Estimates, from a fitted model

# ML-estimated bulk modulus K [gigapascals]; ML-estimated Debye temperature [K]
DyZr12Ru4: 111 250
tetragonal PbIrO2Br [I4/mmm, No. 139]: 66 192
Nb2Te4In: 51 177
K(CoSb3)4: 86 279
In0.5067Sb0.0323Nb3Te4: 74 209
Ca2CeIrO6: 150 387
Hf0.95Nd0.05C0.967: 237 546
K0.51Sr0.49Fe2As2: 57 267
SnZnO2: 57 281
Se2O: 15.5 170
Na3Al3Si6Ti2O22: 87 604
K3PrBr6: 14.1 145
Sn3P4: 47.1 287
Ba0.75Ni0.25IF: 28.8 164
Te6H9O6N: 19.1 198
Zn8Ni5: 124 375
Ba2MnRuO6: 126 383
GaPd3: 171 304
VSeF9: 12.7 208
Nb5Pb7: 88 183
TaPSc2O8: 190 555
orthorhombic Co2Si0.95Ni0.05 [Pnma, No. 62]: 213 515
NdO2 [Fm-3m]: 164 413
orthorhombic NaZnAsH2O5 [Pca2_1, No. 29]: 45.0 357
Sb(Mo3S4)2: 88 289
PdFeO2: 180 428
orthorhombic LaMn0.19Ga0.81O3 [Pnma, No. 62]: 167 458
HfGa6Fe6: 144 391
orthorhombic AsIr [Pnma, No. 62]: 201 288
Ir0.54Re0.46: 371 450
Na2CdAs: 31.2 232
SrSnF6: 23.4 241